Estimates, from a fitted model

compound | ML-estimated band gap [eV]
Ba$_{0.97}$Sr$_{0.03}$Li$_2$SnS$_4$ is 3.10
Nb$_2$H$_{15}$N$_6$Cl$_7$ is 3.37
RbSrCl₃ is 7.59
CsAg5S3 is 1.26
Lu$_3$FeO$_6$ is 2.87
CeNCl is 2.76
Rb$_{0.6}$Cs$_{0.4}$H is 4.44
Pb$_{0.93}$Cu$_{0.07}$Se is 0.36
K$_4$CaSe$_3$O$_{12}$ is 4.96
Cu$_{1.72}$Bi$_{0.28}$O (Pn-3m, No. 224) is 1.91
Rb$_{0.06}$K$_{1.94}$TiCu$_2$S$_4$ is 2.10
Na$_5$OsSn$_6$ is 0.35
CuFe$_{0.6}$Al$_{0.4}$O$_2$ is 1.95
ScNb2NO5 is 2.52
Na$_{0.75}$K$_{2.25}$ErSi$_2$O$_7$ is 6.01
Rb$_2$GaFeSn$_3$O$_7$ is 2.02
LiTe is 1.10
Te0.06In0.94Cd0.02As0.98 is 0.56
Ce$_2$SCl$_4$ is 3.50
CsTaS$_3$ is 1.15
CsLu$_{5.6}$Er$_{1.4}$S$_{11}$ is 2.07
Rb0.8K1.2Cr4O13 is 1.86
NaBeCdSnAs$_3$ is 0.98
Bi$_{0.04}$Sb$_{3.96}$Se$_3$S$_3$ is 1.33